These calculated values have been blurred a little, so none is exact

approximate HSE06 gives the Be_Ga-Fe_Ga complex in wurtzite GaN a pair binding energy at total charge -2 of -0.79 eV.
approximate HSE06 predicts that the nearest-neighbour configuration of Ta on the Hf sublattice and one H atom in an interstitial position in monoclinic HfO2 in P21/c has a binding energy of the pair in charge state -2 of -0.22 eV.
approximate HSE06 gives a nearest-neighbor pair of a Si_C substitution and Si at a C site in diamond a binding energy (positive if they attract) (Fermi level at the conduction band's bottom) of -2.25 eV.
approximate HSE06 gives the Zr_Ga substitutional defect with substitutional Zr on the Ga site as its nearest neighbour in monoclinic Ga2O3 a binding energy (positive if they attract) (Fermi level at the conduction band's bottom) of -0.46 eV.
approximate HSE06 gives the nearest-neighbour configuration of C substituting for O and Sc at a site normally held by Zr in monoclinic ZrO2 (remark: C_O(+6) may not be converged) a binding energy (positive if they attract) (C_O(+6) + Sc_Zr(-1) → C_O–Sc_Zr(+5)) of 1.96 eV.
approximate HSE06 predicts that N replacing a P atom beside substitutional Be on the In sublattice in zinc-blende InP in F-43m has a binding energy, neutral complex from neutral partners of -0.02 eV.
approximate HSE06 predicts that B on Si's site next to Be on Si's site in 4H-SiC has a binding energy associated with B_Si(-1) + Be_Si(0) → B_Si–Be_Si(-1) of 0.68 eV.
approximate HSE06 predicts that a nearest-neighbor pair of a missing O atom and an Y atom occupying a Hf site in HfZrO4 in Pc (an ordered alloy) (remark: the host may rearrange around Y_Hf(+1)) has a Fermi-level-dependent binding energy at the host's own trapped hole's level of 0.25 eV.
approximate HSE06 predicts that a single C atom replacing N adjacent to the V_N defect in wurtzite AlN has a binding energy (positive if they attract) (C_N(-1) + v_N(+1) → C_N–v_N(0)) of 1.17 eV.
approximate HSE06 gives substitutional fluorine on the oxygen sublattice next to nitrogen on the oxygen site in bixbyite Y2O3 a charge-conserving binding energy for F_O(+1) + N_O(-1) → F_O–N_O(0) of 0.79 eV.
approximate HSE06 gives Mo on In's site next to a vacancy of In in bixbyite In2O3 (remark: the host may rearrange around Mo_In–v_In(+3)) a binding energy (positive if they attract) (Mo_In(+3) + v_In(0) → Mo_In–v_In(+3)) of 1.19 eV.
approximate HSE06 predicts that the P_Ge substitutional defect and the Si vacancy on neighbouring sites in zinc-blende SiGe in F-43m (an ordered alloy) has a fixed-charge binding energy for P_Ge(+1) + v_Si(0) → P_Ge–v_Si(+1) of 1.73 eV.
approximate HSE06 gives the F_O-Hf_Al complex in θ-Al2O3 a defect-pair binding energy for F_O(+1) + Hf_Al(-1) → F_O–Hf_Al(0) of 0.74 eV.
approximate HSE06 predicts that a nearest-neighbor pair of a V_N vacancy and Al substituting for Si in β-Si3N4 has a binding energy (positive if they attract) (between neutral defects) of 3.61 eV.
approximate HSE06 predicts that interstitial F next to interstitial F in germanium has a binding energy (positive if they attract) (Fermi level at mid-gap) of 0.41 eV.
approximate HSE06 predicts that the Sb_Si-O_i complex in c-Si has a binding energy for all-neutral constituents of -0.08 eV.